Surrogate-model predictions

silicon, Ag on Si's site next to interstitial F; ML-estimated HSE06; binding energy of the complex formed via Ag_Si(-1) + F_i(+1) → Ag_Si–F_i(0) 1.11 eV